PdSnSrBa (space group #38)
functional: ML-DFT-r2SCAN
optical dielectric constant (real part, 633 nm): 2.7

InₓGa₁₋ₓAs (x = 0.8125)/InₓAl₁₋ₓP (x = 0.875) heterostructure (substrate: InP(001))
functional: ML-HSE06 with spin–orbit coupling
estimated bandgap of In₀.₈₇₅Al₀.₁₂₅P: 1.58 eV

Cd₈Cu₄As₈AuI₃ (space group #63)
functional: ML-DFT-r2SCAN
resistivity–mean free path product along the best axis: 28.2 ×10⁻¹⁶ Ω m²

BaMgS₂ (space group #26), calculated at 300 K
functional: ML-DFT-r2SCAN
median vg (heat carriers): 2.27 km s⁻¹

CuKPS₄ (space group #64)
functional: ML-DFT-r2SCAN
mh* (DOS): 4.9 m0

PtGd₂BaO₅ (space group #127)
functional: ML-DFT-r2SCAN
vibrational Helmholtz energy A_vib at 50 K: 49.4 meV atom⁻¹

MoNb₄Ta₄ (space group #139)
functional: ML-DFT-PBEsol
electronic DOS g(EF): 1.17 per eV per atom

Co₆LiNaRb₂Fr₂F₂₄ (space group #44)
functional: ML-r2SCAN with spin–orbit coupling
valence-band spin splitting: 0.08 meV

amorphous C:H (78 at.% C and 22 at.% H, 1.898 g/cc)
functional: ML-r2SCAN+rVV10
remark: a learned potential made the glass; the potential biases the coordination
average number of nearest neighbors per atom: 3.1

Ni2SbTe3 (space group C2/m)
functional: ML-DFT-r2SCAN
Im ε_inter at ħω = 1.25 eV: 32.4

Li13Ge5 (space group Fmm2)
functional: ML-DFT-r2SCAN
elastic modulus c44: 30.6 GPa

TlIn₃SbAu₃S₈ (space group #2), calculated at 300 K
functional: ML-DFT-r2SCAN
c-axis phonon thermal conductivity kph: 0.48 W/(m K)